Estimates from a network trained on simulations (not simulated directly):

Task: estimate the ML-r2SCAN+U result for Ni7GeO12 (space group No. 1).
Answer: B_0 197 GPa